In place of calculations or measurements, all entries below give a machine-learned model's estimate of what the named method would yield. Some random noise has been added.

Estimated r2SCAN+rVV10 predicts the separation energy per unit area (after relaxation, impurity kept on the side that minimizes the energy) for Tl(0001)/Ti-ended 211 MAX-type Ti2AlC(0001) with Cl at a coverage of 1.14 ML between film and substrate (remark: this method has passed no lab check, and failed one on pairs that react) to be 0.53 J/m2.
The value we adopt for the estimated r2SCAN relaxed separation work (lower of the values for leaving the impurity on the film or on the substrate) of a layer of Sr(111) on a substrate of TiAl-ended Ti3AlC(001) (antiperovskite structure) with 6.5e14 atoms/cm² of H sandwiched between them (remark: not checked against measurements) is 1.18 J/m².
For Pb(001) bonded to B-ended NbB2(0001) (aluminium diboride structure) with 5.0 atoms/nm² of C in between (remark: not checked against measurements), the estimated r2SCAN relaxed separation energy per unit area is 0.31 J/m².
Question: For CuAu(101) on Si-ended X1 oxyorthosilicate-type La2SiO5(010) with Mn at a coverage of 0.40 ML between them (remark: this method failed a lab check: a work of adhesion's change between two substrates), what is the work of separation in estimated r2SCAN+rVV10? Answer: 1.5 J/m².
